# Neural-network predictions for materials that may not exist (not simulated directly)

RaY2Si3O10 in P21/m by ML-r2SCAN meta-GGA → static dielectric constant κ 10.0
(01-11) NiTe2S4F2 surface in P-3m1 by ML-r2SCAN meta-GGA → valence band maximum below the vacuum level 5.61 eV
Mn2GaTaO6 in R3, Ga/Mn site exchange, charge: 0 by ML-r2SCAN meta-GGA → total energy change on exchanging the positions of two nearby atoms 0.88 eV
(131) TaH8C14O6 surface in C2/m, from the bulk band edges by ML-r2SCAN+rVV10 → valence band maximum below the vacuum level 5.53 eV